Predictions of a model fitted to DFT for possibly hypothetical materials (not first-principles results):

[ML-r²SCAN] Cu3In2GaSe6 (C2), (10-1) surface: ionization energy = 5.08 eV
[ML-r2SCAN+rVV10 with HSE06 band edges] orthorhombic Ru4Si3(001)/orthorhombic antiperovskite Sr3SiO(100) interface (remark: this method failed a lab check): electron barrier height = 0.71 eV
[ML-r²SCAN] a-SiO2/a-HfO2 (oxide layer: 50% In + 50% Nb) (remark: a learned potential made the glass; this method failed a lab check; the HfO2 is largely crystalline): threshold-voltage change (ΔVTH) = -0.139 V
[ML-r2SCAN+U] V(OH)F (P2_12_12_1): enthalpy of formation = -2.14 eV/atom
[ML-r2SCAN+rVV10 with HSE06 band edges] orthorhombic SrZnO2(001) deposited on hexagonal GaN(10-10): hole barrier from SrZnO2 into GaN = -0.90 eV
[ML-HSE06 with spin–orbit coupling] Si0.4375Ge0.5625/Ge0.96875Sn0.03125, (001) orientation, at the in-plane lattice constant of Si (remark: this method failed a lab check): electron barrier from Si0.4375Ge0.5625 into Ge0.96875Sn0.03125 = 0.16 eV
[ML-r2SCAN+rVV10] P-Si-Mg-O-N glass (cation ratio P:Si:Mg = 47:47:6, N/(N+O) = 0.3) (remark: a learned potential made the glass): mass density = 2.63 g/cm^3
[ML-r2SCAN and r2SCAN+rVV10] Zr2Ti8Sn5Pb5O30 (P4): static εr = 38.3
[ML-DD-RSH-CAM] Nb2Pd3Se8 (Pbam), Ce-for-Pd substitution (remark: further charges may be stable): (+1/0) donor level above the valence band = 0.77 eV
[ML-r²SCAN] Zn7B20Ru7N4 (P-6m2): estimated bandgap = 0.00 eV
[ML-r2SCAN+U] Ra3Zn2TaO9 (C2/m): G = 54 GPa
[ML-r²SCAN] Ag2CdGeSeS3 (Cm): static εr = 10.2
[ML-r2SCAN+rVV10] CdSn4Se5 (Cm): effective mass of electrons = 0.264 m0
[an ML model of a dielectric-dependent hybrid with spin–orbit coupling] β-In0.5Ga1.5O3/β-AlIn0.5Ga0.5O3, (001) orientation, at the in-plane lattice constant of β-Al1.5In0.5O3 (remark: this method failed a lab check): hole barrier from β-In0.5Ga1.5O3 into β-AlIn0.5Ga0.5O3 = 0.11 eV
[ML-PBEsol] Ti3O (R-3c), (10-10) surface: work function Φ = 3.31 eV
[ML-r²SCAN] a-SiO2/a-HfO2 (oxide layer: 75% Ho + 25% Ca) (remark: a learned potential made the glass; this method failed a lab check; the HfO2 is largely crystalline): threshold-voltage change (ΔVTH) = -0.503 V